A machine-learned model estimated all of the following values to approximate the stated functional; they are not calculations or measurements. Some random noise has been added.

In the case of one antimony atom in place of a host Ge atom at the interface between Zr5Ge3 (Mn5Si3 type) and Ge(111) (remark: an idealized interface), the dopant segregation energy (positive if the dopant prefers the semiconductor interior to every interface site) from ML-estimated r²SCAN is about -1.2 eV.
The ML-estimated r²SCAN value of the bulk-to-interface transfer energy (dopant energy at the best interface site minus that in the semiconductor) for a single nitrogen atom replacing Si at the buried interface of TiCu2Al-covered Si(111) (remark: an idealized interface) is about -3.28 eV.
Using ML-estimated r²SCAN, we find that the segregation energy for a substitutional tellurium atom at the Ge(111) face beneath a layer of NiSi (remark: an idealized interface) is -1.9 eV.
For interstitial fluorine located at the SiGe(001)/Cr3Ge boundary (remark: an idealized interface), the interfacial dopant segregation energy at the ML-estimated r²SCAN level of theory is -1.8 eV.
Going by ML-estimated r²SCAN, the interface segregation energy (referenced to the dopant inside the semiconductor, negative if the best interface site attracts it) for an interface between Pb (fcc) and Si(111) containing one arsenic atom in place of a host Si atom (remark: an idealized interface) should be -1.0 eV.
The ML-estimated r²SCAN data give the interfacial segregation energy (energy at the preferred interface site, taking the semiconductor interior as zero) for an interstitial silver atom at the interface of Ge(001) with an overlayer of a-PrYO3 (remark: an idealized interface; a learned potential made the glass) as -1.53 eV.
System: phosphorus occupying one Si site at the junction of Au2Ga and Si(001) (remark: an idealized interface); functional: ML-estimated r²SCAN; segregation energy (best interface site versus semiconductor bulk, negative values favour pile-up): -0.9 eV.
